Surrogate-model predictions

Task: estimate the estimated r²SCAN+rVV10 result for Pb(001) on Nb-ended NbB2(0001) (aluminium diboride structure) (remark: this method has passed no lab check, and failed one on pairs that react).
Answer: work of interfacial separation per unit area 2.63 J m⁻²

Task: estimate the estimated r²SCAN+rVV10 result for Fm-3m MgO(100) on R-3m KDyS2(10-14).
Answer: interface separation energy 0.55 J m⁻²

Q: What does estimated r²SCAN+rVV10 give for P4/nmm PaAs2(001) on an I41/amd WB(112) substrate?
A: The interface separation energy is 2.23 J m⁻².

Task: estimate the estimated r²SCAN+rVV10 result for P21/m Ir4Si5(100) on a P63/mmc PdTe(0001) substrate.
Answer: interface separation energy 2.25 J m⁻²

Task: estimate the estimated r²SCAN+rVV10 result for P63/mmc Zn(0001) on a Pnma Ru4Si3(001) substrate.
Answer: interface separation energy 2.78 J m⁻²

Q: What does estimated r²SCAN+rVV10 give for P4132 Mo3Al2C(100) on a Cmce P(010) substrate (remark: this method failed a lab check: work of separation)?
A: The interface separation energy is 1.69 J m⁻².

Task: estimate the estimated r²SCAN+rVV10 result for the Ca(001)–Mo-terminated MoB2(0001) interface (remark: this method has passed no lab check, and failed one on pairs that react).
Answer: work of interfacial separation per unit area 2.05 J m⁻²

Task: estimate the estimated r²SCAN+rVV10 result for I41/amd YSi2(001) on a Pnma ZrPtGe(001) substrate.
Answer: interface separation energy 3.06 J m⁻²

Task: estimate the estimated r²SCAN+rVV10 result for Pbcn W2C(010) on P42/n Ag4SiO4(110) (remark: this method failed a lab check: work of separation).
Answer: interface separation energy 2.86 J m⁻²

Q: What does estimated r²SCAN+rVV10 give for R3m NiS(11-20) on a Pmn21 Cu2MgSiS4(010) substrate (remark: this method failed a lab check: work of separation)?
A: The interface separation energy is 0.39 J m⁻².

Q: What does estimated r²SCAN+rVV10 give for P63/mmc MnTe(10-10) on a Pm-3m LaAlO3(110) substrate?
A: The interface separation energy is 0.47 J m⁻².

Task: estimate the estimated r²SCAN+rVV10 result for Fm-3m Pt(110) on a Pm-3m VRh3(100) substrate.
Answer: interface separation energy 5.65 J m⁻²

Task: estimate the estimated r²SCAN+rVV10 result for Y(0001) on Pd2Si(10−11) (Fe2P structure) (remark: this method has passed no lab check, and failed one on pairs that react).
Answer: work of interfacial separation per unit area 3.31 J m⁻²

Task: estimate the estimated r²SCAN+rVV10 result for P63/mmc TaS2(0001) on a P63/mmc TiSe(10-10) substrate.
Answer: interface separation energy 0.4 J m⁻²

Task: estimate the estimated r²SCAN+rVV10 result for Pnma Cr3C(010) on a R-3m Sb(0001) substrate.
Answer: interface separation energy 3.01 J m⁻²

Task: estimate the estimated r²SCAN+rVV10 result for I41/amd YSi2(001) on a Pa-3 ZnSe2(100) substrate (remark: this method failed a lab check: work of separation).
Answer: interface separation energy 1.76 J m⁻²

Q: What does estimated r²SCAN+rVV10 give for I4/mcm Ir3Si(001) on a P6/mmm LaCu2(0001) substrate?
A: The interface separation energy is 3.84 J m⁻².

Q: What does estimated r²SCAN+rVV10 give for Pm-3m TmMg(100) on a Pnma La2TiO5(001) substrate (remark: this method failed a lab check: work of separation)?
A: The interface separation energy is 2.45 J m⁻².

Q: What does estimated r²SCAN+rVV10 give for P6/mmm BaAg5(0001) on a P6/mmm FeSn(10-10) substrate?
A: The interface separation energy is 1.79 J m⁻².

Task: estimate the estimated r²SCAN+rVV10 result for Fm-3m Ni(111) on a P63/mmc SrAgP(0001) substrate (remark: this method failed a lab check: work of separation).
Answer: interface separation energy 2.31 J m⁻²

Q: What does estimated r²SCAN+rVV10 give for the La(111)–Sc-terminated ScB2(0001) interface (remark: this method has passed no lab check, and failed one on pairs that react)?
A: The work of interfacial separation per unit area is 2.07 J m⁻².

Q: What does estimated r²SCAN+rVV10 give for Fm-3m NbN(100) on a Pm-3m VTc(111) substrate?
A: The interface separation energy is 3.13 J m⁻².

Task: estimate the estimated r²SCAN+rVV10 result for Fm-3m Ca(100) on Cmc21 Bi2GeO5(100) (remark: this method failed a lab check: work of separation).
Answer: interface separation energy 2.83 J m⁻²

Q: What does estimated r²SCAN+rVV10 give for Fm-3m Co2MnSi(110) on an I4/m Ti4O5(101) substrate?
A: The interface separation energy is 3.15 J m⁻².